Estimated by a model fitted to DFT

| Crystal | Method | Remark | Result |
|---|---|---|---|
| P6/mmm MgB2(0001) on P6/mmm AlB2(0001) | surrogate r2SCAN+rVV10 | - | work of separation (WoS) 5.06 J m⁻² |
| face-centered cubic Pd(111) on tetragonal Pt3Ge(112) | surrogate r2SCAN+rVV10 | - | work of separation (WoS) 3.25 J m⁻² |
| orthorhombic Ag3Sn(100) on rhombohedral NdAlO3(0001) | surrogate r2SCAN+rVV10 | this method failed a lab check: work of separation | work of separation (WoS) 0.64 J m⁻² |
| cubic TaN(100) on NaCl-type HgPo(100) | surrogate r2SCAN+rVV10 | - | work of separation (WoS) 2 J m⁻² |
| cubic ScN(100) on rhombohedral CuInO2(01-12) | surrogate r2SCAN+rVV10 | - | work of separation (WoS) 1.91 J m⁻² |
| Pm-3n V3Sb(110) on Fm-3m Al(111) | surrogate r2SCAN+rVV10 | - | work of separation (WoS) 4.63 J m⁻² |
| cubic Ir(110) on hexagonal TaB2(10-11) | surrogate r2SCAN+rVV10 | - | work of separation (WoS) 4.55 J m⁻² |
| Pm-3m ZrRu(100) on Pnma Sr3SiO(010) | surrogate r2SCAN+rVV10 | this method failed a lab check: work of separation | work of separation (WoS) 1.54 J m⁻² |
| Fm-3m Au(111) on Fd-3m SrPd2(110) | surrogate r2SCAN+rVV10 | - | work of separation (WoS) 2.4 J m⁻² |
| cubic PtAl(110) on rhombohedral LiPb(11-20) | surrogate r2SCAN+rVV10 | - | work of separation (WoS) 2.07 J m⁻² |
| cubic Laves phase YRh2(110) on bixbyite Lu2O3(110) | surrogate r2SCAN+rVV10 | this method failed a lab check: work of separation | work of separation (WoS) 1.89 J m⁻² |
| tetragonal WSi2(001) on α-Ga(100) | surrogate r2SCAN+rVV10 | - | work of separation (WoS) 1.94 J m⁻² |
| rhombohedral Sb(0001) on TiSi2(010) [Fddd] | surrogate r2SCAN+rVV10 | - | work of separation (WoS) 0.95 J m⁻² |
| Pt(001) in contact with BaF2(110) (fluorite structure) | surrogate r2SCAN+rVV10 | this method failed a lab check: a work of adhesion's change between two substrates | interfacial cleavage energy 0.54 J m⁻² |
| TiSi2(010) [Fddd] on triclinic In4Sn3O12(001) | surrogate r2SCAN+rVV10 | this method failed a lab check: work of separation | work of separation (WoS) 2.48 J m⁻² |
| cubic CdS(100) on rhombohedral RbTmO2(0001) | surrogate r2SCAN+rVV10 | - | work of separation (WoS) 0.4 J m⁻² |
| monoclinic TaSe3(001) on face-centered cubic Ac(111) | surrogate r2SCAN+rVV10 | - | work of separation (WoS) 2.04 J m⁻² |
| fcc Cu(111) on cubic RhSi(110) | surrogate r2SCAN+rVV10 | - | work of separation (WoS) 3.08 J m⁻² |
| P63/mmc ZrNi3(0001) on Pnma BaI2(001) | surrogate r2SCAN+rVV10 | this method failed a lab check: work of separation | work of separation (WoS) 0.91 J m⁻² |
| hexagonal Sr(0001) on hexagonal Dy(0001) | surrogate r2SCAN+rVV10 | - | work of separation (WoS) 1.34 J m⁻² |
| tetragonal Ta2Ni(211) on L12 ThRh3(111) | surrogate r2SCAN+rVV10 | - | work of separation (WoS) 4.86 J m⁻² |
| cubic ScPd3(110) on hexagonal PtSn(10-11) | surrogate r2SCAN+rVV10 | - | work of separation (WoS) 3.14 J m⁻² |
| B32 LiGa(111) on cubic CeO2(111) | surrogate r2SCAN+rVV10 | this method failed a lab check: work of separation | work of separation (WoS) 1.28 J m⁻² |
| P4/mmm CoPt(100) on P21/m HfS3(001) | surrogate r2SCAN+rVV10 | this method failed a lab check: work of separation | work of separation (WoS) 2.17 J m⁻² |